# Surrogate-model predictions for real and hypothetical materials

Sr$_2$Hf$_7$O$_{16}$ (R$\bar{3}$, No. 148) was studied in ML-r2SCAN0, where its static dielectric constant equals 16.0.
Fr3Ge4At9Br2 (P-3m1) was studied in ML-r2SCAN+rVV10, where its electron effective mass equals 0.205 m_e.